Estimates for ideal, clean interfaces

HfSiS(001) [P4/nmm] on a NaBr(100) [Fm-3m] substrate by ML-estimated r²SCAN+rVV10 (remark: this method failed a lab check: work of separation) → work of interfacial separation 0.22 J/m^2
IrGe4(0001) [P3_121] on a Mo(110) [Im-3m] substrate by ML-estimated r²SCAN+rVV10 → work of interfacial separation 3.84 J/m^2
Bi(01-12) [R-3m] on a CaWO4(101) [I4_1/a] substrate by ML-estimated r²SCAN+rVV10 (remark: this method failed a lab check: work of separation) → work of interfacial separation 0.31 J/m^2
Fe3Al2Si4(001) [Cmcm] on an YZn(100) [Pm-3m] substrate by ML-estimated r²SCAN+rVV10 → work of interfacial separation 3.44 J/m^2
Ir(100) [Fm-3m] on a HoTl(100) [Pm-3m] substrate by ML-estimated r²SCAN+rVV10 → work of interfacial separation 5.06 J/m^2
Bi(0001) [R-3m] on a La2O2Te(103) [I4/mmm] substrate by ML-estimated r²SCAN+rVV10 (remark: this method failed a lab check: work of separation) → work of interfacial separation 0.45 J/m^2
P2/c ScTaO4(11-1) on P2/c LuTaO4(11-1) by ML-estimated r²SCAN+rVV10 → work of interfacial separation 2.35 J/m^2
SiC2N4(100) [Pn-3m] on a ZnWO4(010) [P2/c] substrate by ML-estimated r²SCAN+rVV10 → work of interfacial separation 0.82 J/m^2
Cu3Ge(001) [Pmmn] on an YSi2(10-11) [P6/mmm] substrate by ML-estimated r²SCAN+rVV10 → work of interfacial separation 2.06 J/m^2
Hf3Ge2(110) [P4/mbm] on a Tm(10-10) [P6_3/mmc] substrate by ML-estimated r²SCAN+rVV10 → work of interfacial separation 3.23 J/m^2
Fm-3m TbAs(100) on Fd-3m C(111) by ML-estimated r²SCAN+rVV10 (remark: this method failed a lab check: work of separation) → work of interfacial separation 2.89 J/m^2
MoTe2(0001) [P6_3/mmc] on a CaPtO3(011) [Cmcm] substrate by ML-estimated r²SCAN+rVV10 → work of interfacial separation 0.63 J/m^2
ScAl3(110) [Pm-3m] on an AuSn(10-11) [P6_3/mmc] substrate by ML-estimated r²SCAN+rVV10 → work of interfacial separation 2.44 J/m^2
Li(110) on PtSi(011) (MnP structure) by ML-estimated r²SCAN+rVV10 (remark: this method has passed no lab check, and failed one on pairs that react) → work of separation (WoS) 2.46 J/m^2
P4/mmm Sr2Nb5O9(001) on P21/c NdSe2(100) by ML-estimated r²SCAN+rVV10 (remark: this method failed a lab check: work of separation) → work of interfacial separation 1.4 J/m^2
Tl(10-10) [P6_3/mmc] on a TaTe2(20-1) [C2/m] substrate by ML-estimated r²SCAN+rVV10 → work of interfacial separation 0.67 J/m^2
HfTe5(010) [Cmcm] on a NiAs(10-11) [P6_3/mmc] substrate by ML-estimated r²SCAN+rVV10 → work of interfacial separation 0.7 J/m^2
K2S(110) [Fm-3m] on a MoO3(100) [Pnma] substrate by ML-estimated r²SCAN+rVV10 → work of interfacial separation 0.51 J/m^2
TiTe2(0001) [P-3m1] on a ZnF2(110) [P4_2/mnm] substrate by ML-estimated r²SCAN+rVV10 (remark: this method failed a lab check: work of separation) → work of interfacial separation 0.27 J/m^2
RuB2(100) [Pmmn] on a BaAg2(011) [Imma] substrate by ML-estimated r²SCAN+rVV10 → work of interfacial separation 1.92 J/m^2
ZrPtGe(001) [Pnma] on a CuAl(10-1) [C2/m] substrate by ML-estimated r²SCAN+rVV10 → work of interfacial separation 3.49 J/m^2
TiAl(101) on Pb-ended PbTiO3(100) (tetragonal perovskite structure) by ML-estimated r²SCAN+rVV10 (remark: this method failed a lab check: a work of adhesion's change between two substrates) → work of separation (WoS) 1.1 J/m^2
P43212 ZnP2(001) on R-3m Bi2Se3(0001) by ML-estimated r²SCAN+rVV10 → work of interfacial separation 0.35 J/m^2
TiIr3(100) [Pm-3m] on a TeO2(100) [P4_12_12] substrate by ML-estimated r²SCAN+rVV10 (remark: this method failed a lab check: work of separation) → work of interfacial separation 2.57 J/m^2